| crystal | space group | system | functional | remark | result |
|---|---|---|---|---|---|
| KGaS2 | P-1 | S vacancy | ML-hybrid DFT (HSE06) | further charges may be stable | (+/0) CTL above the VBM 1.45 eV |
| hexagonal B2S4W | No. 187 | - | ML-r2SCAN+rVV10 | - | electron effective mass 0.58 m0 |
| W3Au on amorphous SiO2 | - | - | ML-DFT (r2SCAN) | a learned potential made the glass | work of adhesion Wad for rigid separation 0.72 J m-2 |
| gallium telluride monolayer/titanium nitride (100) interface | - | - | ML-r2SCAN+rVV10 with HSE06 band edges | this method failed a lab check | n-type SBH 0.18 eV |
| tetragonal Ir5La8Ru | No. 82 | - | ML-DFT (r2SCAN) | - | estimated energy gap 0.00 eV |
| tetragonal scandium niobate (ScNbO4) | No. 79 | - | ML-DFT (r2SCAN) | - | K0 143 GPa |
| Zn5Ge2As4P2 | Pnma | Zn migration by the vacancy mechanism, charge: 2, path: the easiest | ML-r2SCAN on a learned potential's paths | - | migration barrier 0.97 eV |
| tetragonal Fe2O16PbSb2Sn3 | No. 115 | - | ML-r2SCAN+U | - | K0 197 GPa |
| melt-quenched amorphous indium tungsten gallium aluminum oxide (In0.54W0.25Ga0.13Al0.08O1.875) | - | - | ML-r2SCAN+rVV10 | a learned potential made the glass | Young's modulus of elasticity 85 GPa |
| (100) monoclinic PtY2 surface | No. 12 | - | ML-RPBE | - | ΔE_COOH* (RPBE) -2.45 eV |
| hexagonal hafnium (0001) on top of antifluorite lithium oxide (111) | - | - | ML-r2SCAN+rVV10 with HSE06 band edges | this method failed a lab check | n-type SBH 3.26 eV |
| orthorhombic BeNi5Ru6 | No. 71 | - | ML-DFT (r2SCAN) | - | enthalpy of formation 0.09 eV per atom |